# ML estimates (not first-principles results)

Calculations on the magnesium zinc telluride MgZnTe2 [No. 26] with ML-r²SCAN+rVV10 yield an elastic constant (C12) of 32 GPa. Calculations on MgGe2O6 [No. 175] with ML-r2SCAN yield an isochoric specific heat at 298 K of 0.605 J/(g K). With ML-r2SCAN, we obtain for La2HfTa2B18Mo4 [No. 69] a daylight through a 10 nm film of 25.8 %. With ML-r²SCAN+U, we obtain for Mn3VSb2(PO4)6 [No. 146] a distance to the next valence band of its spin of 0.050 eV. With ML-r2SCAN, we obtain for Y12NiPd3Rh2 [P-62m] a resistivity times mean free path along worst axis of 39.8 ×10⁻¹⁶ Ω m². Calculations on Ag2GeAs2S6 [No. 15] (T/K = 300) with ML-r²SCAN+rVV10 yield an isochoric heat capacity of 1.68 MJ/(m³ K). Calculations on the cesium titanium selenide Cs2TiSe3 [No. 63] with ML-HSE06 yield an estimated band gap with spin-orbit coupling of 1.66 eV. Calculations on Ta3AtF7 [No. 156] with ML-r²SCAN+rVV10 yield a hole mass (along c) of 13.2 m_e. With ML-HSE06 + SOC, we obtain for an InxAl1−xP (x = 0.6875)/In0.25Al0.75As0.25Sb0.75 heterostructure, pseudomorphic on GaSb(001) an estimated second layer's gap of 1.41 eV. Calculations on Ge3ZrO6 [P1] with ML-r²SCAN+rVV10 yield a net moment of 0.000 μB per atom. With ML-r2SCAN, we obtain for Ba4Mg2GaSi5 [Pmna] an elastic constant (C12) of 23 GPa. With ML-r2SCAN, we obtain for the lanthanum tantalum niobium nitride LaTa2NbN6 [No. 139] a longitudinal sound speed of 6.71 km/s. With ML-r2SCAN, we obtain for WMnIrGe [F-43m] a spin polarisation of current of 19 %. Calculations on the zinc rhenium oxide ZnRe2O8 [No. 164] with ML-r²SCAN+U yield a mean field temperature of 5.7 K. With ML-r²SCAN+rVV10 and r²SCAN, we obtain for W3Se2O4 [P-6m2] a strongest infrared line's intensity of 491 km/mol. Calculations on Y2Ni3 intermetallic [No. 12] with ML-r2SCAN yield a resistivity times mean free path along best axis of 15.1 ×10⁻¹⁶ Ω m². Calculations on MgPdCuIn intermetallic [No. 216] with ML-r2SCAN yield an absorption of a small sphere in water (700 to 1350 nm) of 1.18 μm²/μm³. With ML-r²SCAN+rVV10, we obtain for C17H22N2O2 [No. 1] a Debye temperature of 340 K. Calculations on MgCdSn2P4 [I-4] with ML-DD-r²SCANH with spin-orbit coupling yield an excess of the least direct gap over the band gap by DD-r2SCANH of 0.000 eV. With ML-r²SCAN+rVV10, we obtain for CuC3NH4Pb [No. 2] a distance to the next valence band of 0.432 eV. Calculations on the sodium potassium phosphide NaK2P [No. 225] with ML-r²SCAN+rVV10 shifted to the HSE06 gap yield a refractive index at 589 nm of 3.01. With ML-r2SCAN, we obtain for Mn2Au8Al intermetallic [No. 12] a cohesive energy with spin-orbit coupling of 3.77 eV/atom. Calculations on Y on Mo's site in MgMoN2 [P63/mmc] with ML-r²SCAN with HSE06 band edges (remark: further charges may be stable) yield a transition level below conduction band (0/-1) of 1.35 eV. Calculations on Mg4Zn5Fe6Pt3 intermetallic [No. 12] with ML-r2SCAN yield a cohesive energy of 3.50 eV/atom.